Estimated by a model fitted to DFT

Q: What does ML-estimated HSE06 give for Ge on the Ti site adjacent to Ni on the Ti site (GeTi–NiTi) in rutile TiO$_{2}$ (remark: shallow levels aren't counted)?
A: The (+/0) donor level above the valence band is 0.31 eV.

Task: estimate the ML-predicted HSE06 result for Al on In's site next to Sr on In's site in InGaZnO4 (space group P2/m) (an ordered alloy).
Answer: binding energy for E$_{F}$ at midgap (> 0 is attractive) 0.17 eV

Task: estimate the estimated HSE06 result for Te on C's site next to interstitial F in 4H-SiC (space group P63mc).
Answer: binding energy for E$_{F}$ at the VBM (> 0 is attractive) -0.42 eV

Task: estimate the ML-predicted HSE06 result for C on the B site adjacent to Ti on the B site (CB–TiB) in h-BN (space group P6$_{3}$/mmc, No. 194) (remark: shallow levels aren't counted).
Answer: (−/2−) double acceptor level above the valence band 5.34 eV

Q: What does surrogate HSE06 give for B on the In site adjacent to B on the In site (BIn–BIn) in zinc-blende InP?
A: The binding energy for neutral pair from neutral constituents (> 0 is attractive) is -0.24 eV.

Task: estimate the ML-HSE06 result for Ga on the Al site adjacent to the Ni interstitial (Ga$_{\mathrm{Al}}$–Ni$_{\mathrm{i}}$) in α-Al$_{2}$O$_{3}$ (space group R$\bar{3}$c, No. 167).
Answer: binding energy for Ga$_{\mathrm{Al}}$ (q = 0) + Ni$_{\mathrm{i}}$ (q = +1) ⇌ (Ga$_{\mathrm{Al}}$–Ni$_{\mathrm{i}}$) (q = +1) (> 0 is attractive) 0.11 eV

Q: What does surrogate HSE06 give for Ga on the Al site adjacent to P on the N site (GaAl–PN) in wurtzite AlN (space group P6$_{3}$mc, No. 186)?
A: The binding energy for Ga$_{\mathrm{Al}}$ (q = 0) + P$_{\mathrm{N}}$ (q = +3) ⇌ (Ga$_{\mathrm{Al}}$–P$_{\mathrm{N}}$) (q = +3) (> 0 is attractive) is 0.43 eV.

Q: What does ML-predicted HSE06 give for K on the Al site adjacent to Si on the Al site (KAl–SiAl) in cubic AlAs (remark: shallow levels aren't counted)?
A: The (+/0) donor level above the valence band is 0.57 eV.

Task: estimate the ML-HSE06 result for Zn at a substitutional site adjacent to the K interstitial (Zn$_{\mathrm{Si}}$–K$_{\mathrm{i}}$) in diamond cubic Si.
Answer: binding energy for Zn$_{\mathrm{Si}}$ (q = 0) + K$_{\mathrm{i}}$ (q = +1) ⇌ (Zn$_{\mathrm{Si}}$–K$_{\mathrm{i}}$) (q = +1) (> 0 is attractive) 0.51 eV

Q: What does ML-r2SCAN give for vacancy-mediated Be diffusion on the Ti sublattice in titanium silicide (TiSi$_{2}$) (space group Fddd, No. 70) (C54)?
A: The migration barrier is 3.25 eV.

Q: What does surrogate HSE06 give for As on the Mg site adjacent to B on the Mg site (AsMg–BMg) in periclase (MgO) (remark: shallow levels aren't counted)?
A: The (−/2−) double acceptor level above the valence band is 6.17 eV.

Q: What does ML-HSE06 give for S on the O site adjacent to Te on the O site (SO–TeO) in bixbyite Sc$_{2}$O$_{3}$?
A: The binding energy for S$_{\mathrm{O}}$ (q = +4) + Te$_{\mathrm{O}}$ (q = +4) ⇌ (S$_{\mathrm{O}}$–Te$_{\mathrm{O}}$) (q = +8) (> 0 is attractive) is -1.85 eV.

Task: estimate the estimated HSE06 result for N on the Ge site adjacent to the H interstitial (N$_{\mathrm{Ge}}$–H$_{\mathrm{i}}$) in zinc-blende SiGe (space group F$\bar{4}$3m, No. 216) (ordered arrangement of the alloy atoms).
Answer: binding energy for E$_{F}$ at the VBM (> 0 is attractive) 1.09 eV

Task: estimate the ML-HSE06 result for Mo on the Zn site adjacent to a Te vacancy (MoZn–VTe) in zinc-blende ZnTe (remark: shallow levels aren't counted).
Answer: (0/−) acceptor level below the conduction band 0.4 eV

Q: What does ML-estimated HSE06 give for Lu on the Hf site adjacent to N on the O site (LuHf–NO) in ferroelectric orthorhombic HfO$_{2}$?
A: The binding energy for Lu$_{\mathrm{Hf}}$ (q = -1) + N$_{\mathrm{O}}$ (q = -1) ⇌ (Lu$_{\mathrm{Hf}}$–N$_{\mathrm{O}}$) (q = -2) (> 0 is attractive) is -0.39 eV.

Task: estimate the surrogate HSE06 result for Hf on the Ge site adjacent to S on the O site (HfGe–SO) in quartz-type GeO$_{2}$ (remark: shallow levels aren't counted).
Answer: (3+/2+) triple donor level above the valence band 0.73 eV

Task: estimate the ML-estimated HSE06 result for I on the O site adjacent to La on the Hf site (IO–LaHf) in hafnium zirconium oxide (HfZrO$_{4}$) (space group Pc, No. 7) (ordered arrangement of the alloy atoms).
Answer: binding energy for I$_{\mathrm{O}}$ (q = +1) + La$_{\mathrm{Hf}}$ (q = -1) ⇌ (I$_{\mathrm{O}}$–La$_{\mathrm{Hf}}$) (q = 0) (> 0 is attractive) 0.55 eV

Task: estimate the estimated HSE06 result for Nb on the Ga site adjacent to an In vacancy (NbGa–VIn) in CuAu-I ordered GaInAs$_{2}$ (space group P$\bar{4}$m2, No. 115) (ordered arrangement of the alloy atoms) (remark: shallow levels aren't counted).
Answer: (+/0) donor level above the valence band 0.02 eV

Q: What does ML-estimated HSE06 give for Ba on the Zr site adjacent to La on the Zr site (BaZr–LaZr) in monoclinic ZrO$_{2}$?
A: The binding energy for neutral pair from neutral constituents (> 0 is attractive) is 0.63 eV.

Task: estimate the surrogate HSE06 result for F on the O site adjacent to S on the O site (FO–SO) in low quartz (SiO$_{2}$).
Answer: binding energy for F$_{\mathrm{O}}$ (q = +1) + S$_{\mathrm{O}}$ (q = 0) ⇌ (F$_{\mathrm{O}}$–S$_{\mathrm{O}}$) (q = +1) (> 0 is attractive) 0.59 eV

Task: estimate the ML-HSE06 result for Y on the O site adjacent to the Fe interstitial (Y$_{\mathrm{O}}$–Fe$_{\mathrm{i}}$) in C-type Y$_{2}$O$_{3}$ (remark: shallow levels aren't counted).
Answer: (−/2−) double acceptor level above the valence band 5.59 eV

Task: estimate the surrogate HSE06 result for Lu on Ge's site next to Sn on Ge's site in diamond-cubic Ge (space group Fd-3m) (remark: shallow levels aren't counted).
Answer: (+/−) transition level above the valence band 0.19 eV

Q: What does estimated HSE06 give for an In vacancy adjacent to the K interstitial (V$_{\mathrm{In}}$–K$_{\mathrm{i}}$) in c-In$_{2}$O$_{3}$?
A: The binding energy for neutral pair from neutral constituents (> 0 is attractive) is 1.93 eV.

Task: estimate the surrogate HSE06 result for Si on C's site next to Sn on C's site in C (space group Fd-3m).
Answer: binding energy for neutral pair from neutral constituents (> 0 is attractive) -3.18 eV

Task: estimate the estimated HSE06 result for Re on the B site adjacent to an As vacancy (ReB–VAs) in cubic BAs (remark: shallow levels aren't counted).
Answer: (+/0) donor level above the valence band 0.85 eV

Task: estimate the ML-predicted r2SCAN result for Ag$_{\mathrm{i}}$ migration in zinc oxide (ZnO) (space group P6$_{3}$mc, No. 186) (wurtzite, q = +2).
Answer: migration barrier 0.54 eV

Q: What does ML-estimated HSE06 give for As on the Si site adjacent to La on the Si site (AsSi–LaSi) in beta-Si$_{3}$N$_{4}$ (remark: shallow levels aren't counted)?
A: The (0/2−) transition level below the conduction band is 1.78 eV.

Task: estimate the estimated HSE06 result for Ag on Ga's site next to As on Ga's site in beta-Ga2O3 (space group C2/m) (remark: shallow levels aren't counted).
Answer: (2+/+) double donor level below the conduction band 3.37 eV

Task: estimate the ML-predicted HSE06 result for F on the As site adjacent to an As vacancy (FAs–VAs) in zinc-blende GaAs (space group F$\bar{4}$3m, No. 216).
Answer: binding energy for F$_{\mathrm{As}}$ (q = 0) + V$_{\mathrm{As}}$ (q = +1) ⇌ (F$_{\mathrm{As}}$–V$_{\mathrm{As}}$) (q = +1) (> 0 is attractive) 1.25 eV

Q: What does ML-predicted HSE06 give for the F interstitial adjacent to the K interstitial (F$_{\mathrm{i}}$–K$_{\mathrm{i}}$) in wurtzite BeO (space group P6$_{3}$mc, No. 186)?
A: The binding energy for F$_{\mathrm{i}}$ (q = +1) + K$_{\mathrm{i}}$ (q = +1) ⇌ (F$_{\mathrm{i}}$–K$_{\mathrm{i}}$) (q = +2) (> 0 is attractive) is -0.47 eV.

Task: estimate the ML-HSE06 result for Al on the Sn site adjacent to W on the Sn site (AlSn–WSn) in rutile SnO$_{2}$.
Answer: binding energy for Al$_{\mathrm{Sn}}$ (q = -1) + W$_{\mathrm{Sn}}$ (q = +2) ⇌ (Al$_{\mathrm{Sn}}$–W$_{\mathrm{Sn}}$) (q = +1) (> 0 is attractive) 1.02 eV

Task: estimate the ML-predicted HSE06 result for C on the N site adjacent to K on the Ga site (CN–KGa) in wurtzite GaN (space group P6$_{3}$mc, No. 186).
Answer: binding energy for C$_{\mathrm{N}}$ (q = -1) + K$_{\mathrm{Ga}}$ (q = 0) ⇌ (C$_{\mathrm{N}}$–K$_{\mathrm{Ga}}$) (q = -1) (> 0 is attractive) 0.84 eV